* P213 CoSi(100) on I4/mmm Sr3Ti2O7(001): ML-r2SCAN+rVV10 (remark: this method failed a lab check) work of separation 1.18 J/m²
* orthorhombic W<sub>2</sub>C(101)/tetragonal GeO<sub>2</sub>(110) interface, fit 2: ML-r2SCAN+rVV10 (remark: this method failed a lab check) work of separation 2.14 J/m²
* orthorhombic Ag<sub>2</sub>SO<sub>4</sub>(011)/cubic LiBr(110) interface: ML-r2SCAN+rVV10 (remark: this method failed a lab check) work of separation 0.77 J/m²
* tetragonal BaS<sub>3</sub>(001)/wurtz-kesterite Ag<sub>2</sub>ZnSiS<sub>4</sub>(010) interface: ML-r2SCAN+rVV10 (remark: this method failed a lab check) work of separation 0.46 J/m²
* tetragonal ZrO<sub>2</sub>(100)/B2 HoMg(100) interface: ML-r2SCAN+rVV10 (remark: this method failed a lab check) work of separation 2.47 J/m²
* β-Mo<sub>2</sub>N(001)/monoclinic Zn<sub>3</sub>Mo<sub>2</sub>O<sub>9</sub>(001) interface: ML-r2SCAN+rVV10 (remark: this method failed a lab check) work of separation 1.88 J/m²
* Pna21 ZnCl2(010) on I-42d CuAlS2(110): ML-r2SCAN+rVV10 (remark: this method failed a lab check) work of separation 0.80 J/m²
* Im-3m K(110) on I4/mmm VNi3(001): ML-r2SCAN+rVV10 (remark: this method failed a lab check) work of separation 1.22 J/m²
* cubic ZrB<sub>12</sub>(111)/cubic GeTe(111) interface, fit 2: ML-r2SCAN+rVV10 (remark: this method failed a lab check) work of separation 1.52 J/m²
* fcc Pt(110)/chalcopyrite MgGeP<sub>2</sub>(110) interface: ML-r2SCAN+rVV10 (remark: this method failed a lab check) work of separation 3.55 J/m²
* orthorhombic BiTi<sub>8</sub>O<sub>7</sub>(010)/orthorhombic CaZrO<sub>3</sub>(010) interface: ML-r2SCAN+rVV10 (remark: this method failed a lab check) work of separation 1.99 J/m²
* I4/mcm Ta2B(101) on Fm-3m CoSi2(110): ML-r2SCAN+rVV10 (remark: this method failed a lab check) work of separation 4.30 J/m²